1. TaSe₂I₂ (2L): ML-r2SCAN+rVV10 (remark: this method failed a lab check) work of separation 0.233 J/m²
2. In₈₈P₁₂ metallic glass (at.%): ML-r2SCAN+rVV10 (remark: a learned potential made the glass) Young's modulus 40.3 GPa